Assume the ML-estimated Debye characteristic temperature of CrTeSe0.6 is 334 kelvin.
Regarding La0.92Ce0.08Cd0.8Bi2, its ML-estimated θ_D is 157 K.
Datasheet — LaNiCN
ML-estimated Debye characteristic temperature ........ 410 K
NaB6 has an ML-estimated Debye temperature that is 887 K.
Exercise 4. Use the fact that the ML-estimated Debye temperature of YNi2P0.2Ge1.8 is 277 K.
Ba0.92Ni4Sb5.2Sn6.8 is described by an ML-estimated θ_D of 270 K.
Sn4SiRh6 is described by an ML-estimated Debye temperature of 321 kelvin.
Datasheet — BiP2
ML-estimated Debye temperature θ_D ........ 239 K
Example 2.3. Tc0.98Re0.02 has an ML-estimated Debye temperature of 429 K.
Na8SiSe6 exhibits an ML-estimated Debye temperature of 271 kelvin.
For Ba3Zn2P4 (C2/m, #12), the room-temperature ML-estimated Debye temperature Θ_D is 285 K.
As discussed, the ML-estimated Debye temperature Θ_D of LaCo4As12 is 400 K.